Crystal  Space group  Method  Remark  Result
(SiO₂)₀.₆₉₂(Y₂O₃)₀.₂₅₈(TiO₂)₀.₀₅ glass  -  ML-r2SCAN  a learned potential made the glass  energy of formation -3.29 eV per atom
LuTa₂N₂  P3̄m1  ML-r2SCAN  -  estimated E_gap 0.00 eV